formula  symmetry  functional  result
iron silicide (Fe$_{65}$Si$_{63}$)  Pm$\bar{3}$m, cubic  ML-r2SCAN  plasma frequency ω$_{p}$ 1.70 eV
Al$_{7}$Dy$_{28}$Ga$_{7}$Pt$_{8}$Tc  P1, triclinic  ML-r2SCAN  plasma frequency ω$_{p}$ 1.37 eV
Sc-La-Sn compound ScLa$_{2}$Sn$_{2}$  P$\bar{3}$m1, trigonal  ML-r2SCAN  plasma frequency ω$_{p}$ 2.02 eV
Mg11Pd6Ru  P4mm  ML-r2SCAN, from the Fermi surface  ⟨ħω_p⟩ 4.74 eV
strontium nickel iridium hydride (Sr$_{2}$Ni$_{3}$Ir$_{2}$H$_{4}$)  Fmmm, orthorhombic  ML-r2SCAN  plasma frequency ω$_{p}$ 2.76 eV
Y-Zr-In-Pt compound Y$_{5}$Zr$_{2}$In$_{3}$Pt$_{10}$  Pmm2, orthorhombic  ML-r2SCAN  plasma frequency ω$_{p}$ 3.57 eV
Sr-Pt-Ag compound Sr$_{3}$PtAg  P2$_{1}$/c, monoclinic  ML-r2SCAN  plasma frequency ω$_{p}$ 2.10 eV
Sr53Sn27  F-43m  ML-r2SCAN  plasma frequency ω$_{p}$ 0.53 eV
Zr-Nb-Rh compound ZrNb$_{3}$Rh$_{6}$  P2$_{1}$/m, monoclinic  ML-r2SCAN  plasma frequency ω$_{p}$ 2.61 eV
Rh-Pt-Ga compound RhPtGa$_{4}$  P2$_{1}$/c, monoclinic  ML-r2SCAN  plasma frequency ω$_{p}$ 4.31 eV
Ba-Li-Ag-Pd compound Ba$_{3}$Li$_{2}$Ag$_{9}$Pd$_{10}$  Pm, monoclinic  ML-r2SCAN  plasma frequency ω$_{p}$ 3.29 eV
hafnium rhodium silicide (Hf$_{4}$Rh$_{3}$Si)  Pmm2, orthorhombic  ML-r2SCAN  plasma frequency ω$_{p}$ 3.14 eV
Y-W-Fe compound YW$_{2}$Fe$_{10}$  Immm, orthorhombic  ML-r2SCAN  plasma frequency ω$_{p}$ 2.62 eV
hafnium tantalum boride (HfTa$_{3}$B$_{4}$)  P$\bar{3}$m1, trigonal  ML-r2SCAN  plasma frequency ω$_{p}$ 3.73 eV
Sr-Au-Ga compound Sr$_{2}$Au$_{5}$Ga$_{2}$  P4/mmm, tetragonal  ML-r2SCAN  plasma frequency ω$_{p}$ 5.27 eV
AsLi$_{2}$O$_{6}$Pd$_{2}$  C2/m, monoclinic  ML-r2SCAN  plasma frequency ω$_{p}$ 1.71 eV
Mn-Pd-Ag compound MnPd$_{3}$Ag  P2$_{1}$/m, monoclinic  ML-r2SCAN  plasma frequency ω$_{p}$ 4.01 eV
B2CMn2Y2  C2/m, monoclinic  ML-r2SCAN  plasma frequency ω$_{p}$ 2.48 eV
MnPd3Au  P-4m2  ML-r2SCAN  plasma frequency ω$_{p}$ 4.37 eV
Rh-Mn-Tl compound Rh$_{2}$MnTl  Fm$\bar{3}$m, cubic  ML-r2SCAN  plasma frequency ω$_{p}$ 4.14 eV
Sb$_{5}$Se$_{3}$Zr$_{4}$  P$\bar{4}$m2, tetragonal  ML-r2SCAN  plasma frequency ω$_{p}$ 3.51 eV
Ca-Al-Sn compound CaAlSn  P6$_{3}$/mmc, hexagonal  ML-r2SCAN  plasma frequency ω$_{p}$ 1.88 eV
YFeRh2  P4/mbm  ML-r2SCAN  plasma frequency ω$_{p}$ 3.30 eV
La-Pd-Cu compound La$_{2}$PdCu$_{3}$  Imm2, orthorhombic  ML-r2SCAN  plasma frequency ω$_{p}$ 4.08 eV
yttrium cobalt nickel silicide (YCo$_{2}$NiSi$_{2}$)  Imma, orthorhombic  ML-r2SCAN  plasma frequency ω$_{p}$ 3.24 eV
La-Cu-Zn-Rh compound La$_{2}$Cu$_{4}$Zn$_{3}$Rh  P$\bar{4}$m2, tetragonal  ML-r2SCAN  plasma frequency ω$_{p}$ 3.97 eV
Sr3Mg7Zn4  C2/m  ML-r2SCAN  plasma frequency ω$_{p}$ 3.99 eV
Nb-Rh-Ga compound Nb$_{3}$Rh$_{4}$Ga$_{2}$  R3m, rhombohedral  ML-r2SCAN  plasma frequency ω$_{p}$ 2.54 eV
CoGa$_{2}$HfNiRu$_{3}$  P4/mmm, tetragonal  ML-r2SCAN  plasma frequency ω$_{p}$ 3.38 eV
Sr-Zn compound Sr$_{3}$Zn  Pnma, orthorhombic  ML-r2SCAN  plasma frequency ω$_{p}$ 1.66 eV
Rh6Pt3Sn  R-3m  ML-r2SCAN  plasma frequency ω$_{p}$ 4.70 eV
Sc2Pd3Ga2  C2/m  ML-r2SCAN  plasma frequency ω$_{p}$ 3.82 eV